{"compound": "amorphous Sb12Si12Se50Te26", "method": "ML-r²SCAN+D3", "remark": "a learned potential made the glass", "predicted E_g (without band tails) [eV]": 1.34}